Machine-learning estimates, not calculations

With estimated r2SCAN+rVV10, we obtain for a Pnma Ni<sub>2</sub>Si (101)/Fm-3m Ni (100) stack a work per unit area to separate the interface into two free surfaces of 4.37 J m⁻².

Calculations on a Pnma Nb<sub>2</sub>C (100)/I4/mcm W<sub>5</sub>Si<sub>3</sub> (100) stack with estimated r2SCAN+rVV10 yield a work per unit area to separate the interface into two free surfaces of 3.3 J m⁻².

Calculations on an Immm V<sub>3</sub>B<sub>4</sub> (001)/Fm-3m CoSi<sub>2</sub> (110) stack with estimated r2SCAN+rVV10 yield a work per unit area to separate the interface into two free surfaces of 4.47 J m⁻².

With estimated r2SCAN+rVV10, we obtain for a Pm-3m NbIr<sub>3</sub> (110)/P31c Si<sub>3</sub>N<sub>4</sub> (10-10) stack (remark: this method failed a lab check: work of separation) a work per unit area to separate the interface into two free surfaces of 3.69 J m⁻².